ML-r2SCAN+rVV10 predicts that TlYSe2 (#166) has a mean electron mass of 0.85 electron masses.